Surrogate-model predictions

Bi2O2Se(103) covered by CsO(010) was studied in ML-r2SCAN+rVV10, where its work of separation W_sep equals 0.57 J m⁻².
LaMg3(111) covered by Mo2C(010) was studied in ML-r2SCAN+rVV10, where its work of separation W_sep equals 3.66 J m⁻².
Within ML-r2SCAN+rVV10, Cmc21 Sr2Nb2O7(010) on Pnma PrScO3(001) is found to have a work of separation W_sep of 1.38 J m⁻².
R-3m CsICl2(11-20) on Cmm2 V2MoO8(010) was studied in ML-r2SCAN+rVV10, where its work of separation W_sep equals 0.4 J m⁻².
Sm(0001) covered by Ti2AlC(0001) was studied in ML-r2SCAN+rVV10, where its work of separation W_sep equals 2.92 J m⁻².
P4/mbm Ta3B2(100) on R-3m BaTiF6(11-20) was studied in ML-r2SCAN+rVV10 (remark: this method failed a lab check: work of separation), where its work of separation W_sep equals 1.12 J m⁻².
Within ML-r2SCAN+rVV10, C2/m TaAs2(20-1) on Im-3m Mo(100) is found to have a work of separation W_sep of 3.71 J m⁻².
BaZnOS(110) covered by PtAl(111) was studied in ML-r2SCAN+rVV10 (remark: this method failed a lab check: work of separation), where its work of separation W_sep equals 1.84 J m⁻².
monoclinic Al2O3(100) covered by AlSb(110) was studied in ML-r2SCAN+rVV10, where its work of separation W_sep equals 0.22 J m⁻².
P2/c MgWO4(010) on Pnma Sr2Ge(100) was studied in ML-r2SCAN+rVV10, where its work of separation W_sep equals 0.91 J m⁻².
P63/mmc AgCoO2(10-10) on I-42d AgAlS2(101) was studied in ML-r2SCAN+rVV10, where its work of separation W_sep equals 1.15 J m⁻².
BaNiO3(10-10) covered by Mg(10-11) was studied in ML-r2SCAN+rVV10 (remark: this method failed a lab check: work of separation), where its work of separation W_sep equals 2.47 J m⁻².